Surrogate-model predictions

TlErS₂(0001) [R-3m] deposited on Er₂O₂Se(0001) [P-3m1] | estimated r²SCAN+rVV10 | interface separation energy 0.24 J m-2
V₂GaC(10-10) [P6₃/mmc] deposited on FeNi(101) [P4/mmm] | estimated r²SCAN+rVV10 | interface separation energy 2.38 J m-2
Pa(101) [I4/mmm] deposited on Ag(111) [Fm-3m] | estimated r²SCAN+rVV10 | interface separation energy 2.6 J m-2
Pt₃Te₄(0001) [R-3m] deposited on AuZn(111) [Pm-3m] | estimated r²SCAN+rVV10 | interface separation energy 1 J m-2
NiSb(0001) [P6₃/mmc] deposited on ZnSiO₃(100) [C2/c] | estimated r²SCAN+rVV10 (remark: this method failed a lab check: work of separation) | interface separation energy 1.72 J m-2
LiCl(100) [Fm-3m] deposited on Ag₂ZnSiO₄(010) [Pc] | estimated r²SCAN+rVV10 | interface separation energy 0.64 J m-2
Pt(111)/FeSi-type CoSi(110) interface | estimated r²SCAN+rVV10 (remark: this method has passed no lab check, and failed one on pairs that react) | work of interfacial separation per unit area 3.97 J m-2
InBi(001) [P4/nmm] deposited on CuAu(001) [P4/mmm] | estimated r²SCAN+rVV10 | interface separation energy 1.57 J m-2